Q: What does ML-r²SCAN give for amorphous 54SnO₂·46SiO₂ (remark: a learned potential made the glass)?
A: The static dielectric constant is 8.6.

Task: estimate the ML-r²SCAN result for amorphous Ga₃₀Ge₂₂Te₄₈ (remark: a learned potential made the glass).
Answer: static dielectric constant 18.4

Task: estimate the ML-r²SCAN result for amorphous Al53B26P21 oxide (remark: a learned potential made the glass).
Answer: static dielectric constant 5.45

Q: What does ML-r²SCAN give for amorphous 87.6HfO₂·12.4Ta₂O₅ (remark: a learned potential made the glass)?
A: The static dielectric constant is 19.3.

Q: What does ML-r²SCAN give for amorphous Ti71Al29 oxynitride with 50% N (remark: a learned potential made the glass)?
A: The static dielectric constant is 27.1.

Task: estimate the ML-r²SCAN result for amorphous Zr₀.₆Li₀.₂Si₀.₁₃Hf₀.₀₇O₀.₉₂₂N₀.₅₁₉ (remark: a learned potential made the glass).
Answer: static dielectric constant 21.8

Q: What does ML-r²SCAN give for amorphous Ag₄₄Sb₂₁Te₁₀Se₂₅ (remark: a learned potential made the glass)?
A: The static dielectric constant is 26.5.

Q: What does ML-r²SCAN give for amorphous Zn₀.₇₄B₀.₂₆O₀.₉₅₃N₀.₁₁₈ (remark: a learned potential made the glass)?
A: The static dielectric constant is 10.5.